Ag$_{2}$CdNaRbBr$_{6}$ (space group P2$_{1}$, No. 4) by ML-r²SCAN+rVV10 shifted to the HSE06 gap -> direct absorption edge (α = 1 μm⁻¹) 3.53 eV
Au$_{2}$Zn$_{5}$Be$_{2}$ThY$_{5}$ (space group P4mm, No. 99) by ML-r²SCAN+rVV10 -> volume-normalized absorption cross section of a small nanosphere in water (400–700 nm) 19.3 μm²/μm³
PtNi$_{5}$Mg$_{5}$S (space group C2/m, No. 12) by ML-r²SCAN -> Im ε$_{inter}$ at ħω = 0.75 eV 47.4
Mn$_{4}$Si$_{2}$MoO$_{14}$ (space group I4$_{1}$/a, No. 88), evaluated at temperature T = 300 K by ML-r²SCAN -> percentage contribution of four-phonon processes to the scattering of heat-carrying phonons 9.1